None of the values below was calculated or measured; each is a machine-learned estimate of what the named method would yield. Some random noise has been added.

We report the surrogate HSE06 binding energy of the added interstitial for the Mn_i defect attached to a single As2V defect in α-Ge (remark: all defects neutral) as 3.3 eV.
For ruthenium substituting for germanium paired with chromium substituting for silicon (Ru_Ge–Cr_Si) in zincblende SiGe (F4̄3m, no. 216, an ordered alloy), surrogate HSE06 gives the E_bind (neutral pair from neutral constituents, energy cost of separating the pair) as 1.3 eV.
What does surrogate r²SCAN+rVV10 give for the work of adhesion (energy per area to part the interface into relaxed surfaces, leaving the impurity where the energy is lower) of the Pb(111)-on-AlPO4(10-12) interface carrying 1.31 ML of Cl (remark: this method failed a lab check: a work of adhesion's change between two substrates)? 0.27 J/m2.
The surrogate r²SCAN+rVV10 value of the interfacial work of separation for an interface holding an amount of B equivalent to 0.21 ML between Ir(001) and Nb2C(01-11) (remark: this method has passed no lab check, and failed one on pairs that react) is 5.0 J/m2.
Within surrogate r²SCAN, the relaxed separation energy per unit area for Pb(111)/Ti-terminated Ti2AlC(0001) with Cl at a dose of 1.1e15 cm^-2 between film and substrate (remark: not checked against measurements) comes to 0.1 J/m2.
Surrogate HSE06 binding energy (positive if they attract) (between neutral defects) for a platinum–titanium defect pair (Pt(i)–Ti(Ge)) in diamond-cubic Ge (Fd-3m): 1.9 eV.
Using surrogate HSE06, we find that the binding energy (positive if they attract) (between neutral defects) for Ag on Sr's site next to Zn on Ti's site in tetragonal SrTiO3 (I4/mcm) is 0.0 eV.
For the impurity-modified work of separation for the Ir(111)/tetragonal zirconia-structured ZrO2(101) stack with B at a coverage of 1/4 ML between the layers (remark: this method failed a lab check: a work of adhesion's change between two substrates), the surrogate r²SCAN+rVV10 value is 2.0 J/m2.
The segregation energy (energy change on moving the dopant from inside the semiconductor to its most stable interface site) that surrogate r²SCAN assigns to an interstitial C atom at the Si(110) face beneath a layer of Ag (fcc) (remark: an idealized interface) is about -1.5 eV.
Estimated relaxed separation energy per unit area for the Ir(111)-on-SrO(110) interface carrying an amount of Cl equivalent to 2/3 ML (remark: not checked against measurements) (surrogate r²SCAN): about 0.7 J/m2.
The surrogate r²SCAN segregation energy (energy change on moving the dopant from inside the semiconductor to its most stable interface site) for a single Ta interstitial at the buried interface of TiCu2Al-covered Si(111) (remark: an idealized interface) is about -3.0 eV.
Question: For Ca on Ge's site next to Ti on Ge's site in diamond-cubic Ge (Fd-3m), what is the association energy (energy released on pairing) for neutral defects in surrogate HSE06? Answer: 1.8 eV.
The surrogate HSE06 prediction for the complex binding energy (neutral defects, positive means attraction) of a Sb<sub>O</sub>-Ag<sub>i</sub> pair in rutile germanium dioxide is 2.1 eV.
Surrogate r²SCAN interface segregation energy (referenced to the dopant inside the semiconductor, negative if the best interface site attracts it) for a single Ga atom replacing Si at an interface site in the NiGe/SiGe(100) stack (remark: an idealized interface): -0.6 eV.
Applied to a layer of Al3Sc(111) on a substrate of Sn-terminated Zr2SnC(0001) with 11.8 atoms/nm² of O sandwiched between them (remark: not checked against measurements), surrogate r²SCAN gives the separation energy per unit area (after relaxation, impurity kept on the side that minimizes the energy) as about 0.78 J/m2.
At the surrogate r²SCAN level, the relaxed separation energy per unit area for Cr(110) in contact with TiB(210) across an interface containing 2.6 atoms of F per square nanometre (remark: not checked against measurements) is 3.7 J/m2.
